Q: What does ML-r2SCAN with HSE06 band edges give for a HfW$_2$ contact to GaN(000-1) (remark: this method failed a lab check)?
A: The n-SBH is 0.5 eV.

Q: What does ML-r2SCAN with HSE06's shift give for amorphous Si68Ta22N10 oxide (remark: a learned potential made the glass; this method failed a lab check)?
A: The estimated Tauc gap energy E$_T$ is 5.0 eV.

Task: estimate the ML-HSE06 with spin–orbit coupling result for Al0.9375Ga0.0625As0.875P0.125/Ge on Ge(110) (remark: this method failed a lab check).
Answer: ΔE$_v$ (Al$_{0.9375}$Ga$_{0.0625}$As$_{0.875}$P$_{0.125}$ relative to Ge) -1.3 eV

Task: estimate the ML-r2SCAN result for SiO$_2$/HfO$_2$ (amorphous, oxide dipole layer with V/Ga = 75/25) (remark: a learned potential made the glass; this method failed a lab check; the HfO2 is largely crystalline).
Answer: ΔV$_{th}$ -0.11 V

Q: What does an ML model of a dielectric-dependent hybrid with spin–orbit coupling give for the β-In$_{0.25}$Al$_{0.75}$GaO$_3$/β-Al$_{1.25}$In$_{0.25}$Ga$_{0.5}$O$_3$ interface, (−201) orientation, at the in-plane lattice constant of β-Al$_{1.25}$In$_{0.25}$Ga$_{0.5}$O$_3$ (remark: this method failed a lab check)?
A: The ΔE$_c$ (β-Al$_{1.25}$In$_{0.25}$Ga$_{0.5}$O$_3$ relative to β-Al$_{0.75}$In$_{0.25}$GaO$_3$) is 0.3 eV.

Q: What does ML-r2SCAN give for the neutral V$_{\mathrm{Os}}$ defect in Os$_3$Mo [Fm-3m, No. 225] (Os-rich)?
A: The defect formation energy is 2.4 eV.

Q: What does ML-r2SCAN with HSE06's shift give for melt-quenched amorphous SiO$_2$–CaO–ZrO$_2$ (65 mol% SiO$_2$, 18 mol% CaO, 17 mol% ZrO$_2$) (remark: a learned potential made the glass; this method failed a lab check)?
A: The estimated Tauc gap energy E$_T$ is 5.9 eV.

Q: What does ML-r2SCAN+rVV10 with HSE06 band edges give for a 1T-TaS$_2$ contact to single-layer PtS$_2$ (remark: this method failed a lab check)?
A: The n-SBH is 1.0 eV.

Task: estimate the ML-rev-vdW-DF2 result for a (10-12)-oriented TaTe$_2$ surface [P6$_3$/mmc, No. 194].
Answer: surface energy γ 0.5 J m-2

Task: estimate the ML-r2SCAN result for TiCoPtIn [F-43m, No. 216].
Answer: ω$_p$ 2.2 eV

Task: estimate the ML-r2SCAN+U and HSE06 result for LuTlSnS$_2$O$_{10}$ [P2$_1$/c, No. 14].
Answer: ε$_{inf}$ 3.0

Task: estimate the ML model of a dielectric-dependent hybrid with spin–orbit coupling result for the K$_{0.5}$Na$_{0.5}$Ta$_{0.5}$Sb$_{0.5}$O$_3$/LaScO$_3$ interface, (001) orientation, at the in-plane lattice constant of LaGaO$_3$ (remark: this method failed a lab check).
Answer: ΔE$_c$ (LaScO$_3$ relative to K$_{0.5}$Na$_{0.5}$Ta$_{0.5}$Sb$_{0.5}$O$_3$) 1.4 eV

Q: What does ML-HSE06 give for Li2FeF4 [Pbam]?
A: The estimated band gap E$_g$ is 4.1 eV.

Q: What does ML-r2SCAN+rVV10 give for melt-quenched amorphous Hf$_{0.52}$Al$_{0.39}$Zr$_{0.09}$O$_{1.52}$N$_{0.19}$ (remark: a learned potential made the glass)?
A: The tensile modulus is 157 GPa.

Q: What does ML-r2SCAN+rVV10 with HSE06 band edges give for I4/mcm Zr$_2$Ni(101) on top of P3$_2$21 SiO$_2$(01-11) (remark: this method failed a lab check)?
A: The n-SBH is 2.5 eV.

Task: estimate the ML-r2SCAN result for Ba3Al3Zn18Ag15Pd [P-3m1].
Answer: bulk modulus 72 GPa